Sr-Sc-Ir-Au compound Sr3Sc3Ir4Au2 (P-6m2) / ML-r²SCAN / reflectivity at the dip wavelength 42.4 %
GdYO2(O2) (Cm) / ML-r²SCAN / energy distance from the lowest conduction band to the next 0.41 eV
Y2Rh3PtSn4 (P-4m2) / ML-r²SCAN / unscreened free-electron (Drude) plasma energy 4.03 eV
La6Ge2BiTe3 (C2/m) / ML-r²SCAN / negative ratio of transverse to axial strain 0.255
technetium molybdenum antimonide Tc2MoSb2 (P4/mbm) / ML-r²SCAN / cohesive energy including spin-orbit coupling 4.46 eV atom⁻¹
Li4Zn3(PO4)3Cl (P3m1) / ML-r²SCAN / maximum longitudinal piezoelectric coefficient d33* 3.0 pC/N
Pd2TaGa (P4/mmm) / ML-r²SCAN / ρλ along the worst axis 9.9 ×10⁻¹⁶ Ω m²
Rb4Ge(Ta2S6)2 (C2/c) / ML-r2SCAN+rVV10 / energy distance from the lowest conduction band to the next 0.02 eV
Bi13Pd10RhPb9 (Pnma) / ML-r2SCAN+rVV10 / elastic constant C13 59 GPa
HfW2Mn9 (R-3m) / ML-r²SCAN / bulk modulus 108 GPa
a-Si32.1Ba5.7O47.3N14.9 / ML-r2SCAN with HSE06's shift (remark: a learned potential made the glass; this method failed a lab check) / n(633 nm) 1.651
LiY4Mg3Zn10Cu8 (Pmmm) / ML-r2SCAN+rVV10 / AU 0.34